# Predictions of a model fitted to DFT

Task: estimate the ML-r2SCAN meta-GGA result for AlCoPt2 [I4/mmm].
Answer: shear modulus 95 GPa

Task: estimate the ML-PBEsol+U result for Zr3Mn10Ge2N12O18 [Amm2] (remark: without LO-TO splitting).
Answer: highest zone-center phonon 1180 cm⁻¹